Estimates for ideal, clean interfaces

film of Mg(0001) (P6_3/mmc) on Na2S(111) (Fm-3m) / surrogate r2SCAN+rVV10 (remark: this method failed a lab check: work of separation) / work of separation 0.3 J/m²
film of TlBr(110) (Pm-3m) on BaMg2P2(0001) (P-3m1) / surrogate r2SCAN+rVV10 / work of separation 0.6 J/m²
P42/mnm RuO2(100) on R-3m Sr3V2O8(01-12) / surrogate r2SCAN+rVV10 (remark: this method failed a lab check: work of separation) / work of separation 1.3 J/m²
film of NdSe(100) (Fm-3m) on RbGeI3(100) (Pm-3m) / surrogate r2SCAN+rVV10 (remark: this method failed a lab check: work of separation) / work of separation 0.7 J/m²
film of TiGa3(112) (I4/mmm) on Nb3Au(100) (Pm-3n) / surrogate r2SCAN+rVV10 / work of separation 3.8 J/m²
film of Cr5B3(112) (I4/mcm) on NiAl(110) (Pm-3m) / surrogate r2SCAN+rVV10 / work of separation 4.1 J/m²
Fm-3m NiSi2(110) on Cmcm AgCuS(110) / surrogate r2SCAN+rVV10 (remark: this method failed a lab check: work of separation) / work of separation 1.5 J/m²
film of RuAl2(111) (Fddd) on ZnO(10-10) (P6_3mc) / surrogate r2SCAN+rVV10 / work of separation 2.3 J/m²
film of Ti5Al2C3(0001) (R-3m) on Y2C(0001) (R-3m) / surrogate r2SCAN+rVV10 / work of separation 2.6 J/m²
film of ScRh3(110) (Pm-3m) on CuAlSe2(110) (I-42d) / surrogate r2SCAN+rVV10 (remark: this method failed a lab check: work of separation) / work of separation 2.4 J/m²
film of Ag3Sn(001) (Pmmn) on ZnF2(100) (P4_2/mnm) / surrogate r2SCAN+rVV10 (remark: this method failed a lab check: work of separation) / work of separation 0.5 J/m²
film of Cu3Al(001) (Pmmn) on ZrB2(0001) (P6/mmm) / surrogate r2SCAN+rVV10 / work of separation 3.9 J/m²
Pm-3m MgAu(100) on I41/amd Sn(110) / surrogate r2SCAN+rVV10 / work of separation 1.6 J/m²
Pnnm CaCl2(100) on I-42d AgInSe2(101) / surrogate r2SCAN+rVV10 / work of separation 0.4 J/m²
F-43m GaAs(110) on Pnma SrY2O4(001) / surrogate r2SCAN+rVV10 / work of separation 0.8 J/m²
film of ScRh3(111) (Pm-3m) on NbN(10-10) (P-6m2) / surrogate r2SCAN+rVV10 / work of separation 3.1 J/m²
film of InTe(111) (Fm-3m) on MgPd(111) (Pm-3m) / surrogate r2SCAN+rVV10 / work of separation 2.3 J/m²
film of NbAu2(11-20) (P6/mmm) on Co3O4(110) (Fd-3m) / surrogate r2SCAN+rVV10 (remark: this method failed a lab check: work of separation) / work of separation 2.5 J/m²
I4/mmm In(001) on Fm-3m Au(100) / surrogate r2SCAN+rVV10 / work of separation 2 J/m²
film of TiSi2(001) (Fddd) on LaS(100) (Fm-3m) / surrogate r2SCAN+rVV10 / work of separation 1.9 J/m²
film of Dy(10-10) (P6_3/mmc) on TaN(11-20) (P-6m2) / surrogate r2SCAN+rVV10 / work of separation 3.5 J/m²
film of PdCu3(111) (Pm-3m) on LaZn5(0001) (P6/mmm) / surrogate r2SCAN+rVV10 / work of separation 3.4 J/m²
Pnma Sb2Se3(101) on Cmc21 BaMgF4(010) / surrogate r2SCAN+rVV10 / work of separation 0.2 J/m²
film of Mo5Si3(110) (I4/mcm) on Mo(100) (Im-3m) / surrogate r2SCAN+rVV10 / work of separation 4.9 J/m²
film of Cu(111) (Fm-3m) on LaTaO4(001) (P2_1/c) / surrogate r2SCAN+rVV10 (remark: this method failed a lab check: work of separation) / work of separation 0.8 J/m²
I4/mmm Gd2BiO2(001) on P4/mbm V3B2(201) / surrogate r2SCAN+rVV10 / work of separation 2.7 J/m²
film of PtS2(0001) (P-3m1) on LaOS(110) (Cmce) / surrogate r2SCAN+rVV10 / work of separation 0.5 J/m²
film of NaCl(100) (Fm-3m) on InGaP2(100) (P-4m2) [zincblende (110)] / surrogate r2SCAN+rVV10 / work of separation 0.4 J/m²
film of PtGe2(110) (Pnnm) on SrNbO3(010) (Pnma) / surrogate r2SCAN+rVV10 / work of separation 1.3 J/m²
Pnma TiSi(210) on P212121 ZnO2H2(001) / surrogate r2SCAN+rVV10 (remark: this method failed a lab check: work of separation) / work of separation 1.5 J/m²
film of Cr5B3(112) (I4/mcm) on VB2(10-12) (P6/mmm) / surrogate r2SCAN+rVV10 / work of separation 5.2 J/m²
SrMoO3(110) (cubic perovskite structure)/La(001) interface / surrogate r2SCAN+rVV10 (remark: this method has passed no lab check, and failed one on pairs that react) / work of separation 2.3 J/m²